TiZrRa2O6 (#225), Al on the Zr site (Al_{Zr}), under the most favorable growth conditions for the defect | ML-r2SCAN with HSE06 band edges (remark: further charges may be stable) | formation energy ΔEf with the Fermi level at the center of the bandgap 0.73 eV
amorphous Ge45As35Se20 | ML-r2SCAN+rVV10 (remark: a learned potential made the glass) | modulus of elasticity 43.6 GPa
PbGeO3/KTaO3 grown on LaAlO3(001) | an ML model of a dielectric-dependent hybrid + SOC (remark: this method failed a lab check) | valence-band edge of PbGeO3 above that of KTaO3 1.16 eV
film of cubic NiAl(111) on orthorhombic BaTiO3(100) | ML-r2SCAN+rVV10 with HSE06 band edges (remark: this method failed a lab check) | φBn 0.25 eV
MoUO6 (#38), O vacancy (V_{O}), under the most favorable growth conditions for the defect | ML-r2SCAN with HSE06 band edges (remark: further charges may be stable) | formation energy ΔEf with the Fermi level at the center of the bandgap -0.15 eV
a-SiTiON (32.2 at.% Si, 2.1 at.% Ti, 60.5 at.% O and 5.3 at.% N) | ML-DFT-r2SCAN (remark: a learned potential made the glass) | estimated energy gap including band tails 2.88 eV
MoNbB2 (#38) | ML-DFT-r2SCAN | bulk elastic modulus 299 GPa
Hf3Sr24SiO32 (#221) | ML-DFT-r2SCAN | effective mass (holes) 2.05 m0
Ni2BaO3 (#71) | ML-DFT-r2SCAN | high-frequency dielectric constant ε∞ (r2SCAN) 5.71
Ag2SiTe2S (#9) | ML-DFT-r2SCAN | bulk elastic modulus 42.9 GPa
FeSr2N2 (#12) | ML-r2SCAN and HSE06 | high-frequency dielectric constant ε∞ 6.27
TaC(100)/1L-WSe2 contact | ML-r2SCAN+rVV10 | unrelaxed work of adhesion 0.60 J/m²